{"compound": "VBaB", "space_group": "I4mm", "method": "ML-r2SCAN", "universal anisotropy index A^U": 5.5}